Note: every value here is a machine-learned estimate of the named method's result; none was calculated or measured. Some random noise has been added.

Modelling ZnSe (F-43m) containing C at a site normally held by Se and interstitial Pt as nearest neighbours with ML-estimated HSE06, one finds that the pair binding strength (energy by which the neutral pair lies below its separate neutral constituents) is 3.4 eV.
Property: trap binding energy (last interstitial only, all species neutral, positive if trapped); system: the dopant-decorated vacancy In3V in silicon after capturing an extra Cl atom between lattice sites; ML-estimated HSE06 value: about 4.06 eV.
Evaluating the work of separation for Cr(110) deposited over H at 0.81 monolayer coverage on Zr-ended 211 MAX-type Zr2SnC(0001) (remark: this method has passed no lab check, and failed one on pairs that react) with ML-estimated r2SCAN+rVV10 gives about 3.0 J/m².
As for a pair of adjacent defects in ZrO2 comprising Sb substituting for Zr and S occupying one O site, the defect-pair binding energy (all species neutral, positive for attraction) with ML-estimated HSE06 comes out at about 0.5 eV.
Density functional theory with ML-estimated HSE06 puts the pair binding strength (energy by which the neutral pair lies below its separate neutral constituents) for Y2O3 (Ia-3) containing interstitial N and interstitial Al as nearest neighbours at 5.75 eV.
The ML-estimated r2SCAN+rVV10 number for the work of separation after relaxation of the Mo(110)/TaN-ended Ta2N(10-11) (ε-Fe2N structure) junction incorporating 12.0 C atoms per square nanometre (remark: this method has passed no lab check, and failed one on pairs that react) is 3.3 J/m2.
In ML-estimated HSE06, the pair binding energy associated with wurtzite AlN with interstitial O sitting right next to Cd substituting for Al (remark: all defects neutral) is about 1.04 eV.
With exchange and correlation described by ML-estimated r2SCAN, the interfacial segregation energy for the ZrSi (FeB type)/Ge(001) interface with the O interstitial (remark: an idealized interface) is -2.0 eV.
Result for the Mn interstitial at the SiGe(110) face beneath a layer of Gd (hcp) (remark: an idealized interface), ML-estimated r2SCAN level, best-site segregation energy: -4.07 eV.
The ML-estimated HSE06 value of the defect-pair binding energy for Ti at an interstitial site in the first coordination shell of substitutional Au on the Si site in silicon (remark: all defects neutral) is 2.1 eV.
The ML-estimated r2SCAN data give the work of separation after relaxation for the Sn(100)/FeB-type HfSi(210) interface with an amount of Cl equivalent to 2/3 ML (remark: not checked against measurements) as 0.1 J/m2.
For the nearest-neighbour pair of one Be atom in place of a host Ti atom and substitutional Y on the Ti site in anatase TiO2, ML-estimated HSE06 gives the defect-pair binding energy (all species neutral, positive for attraction) as 0.1 eV.
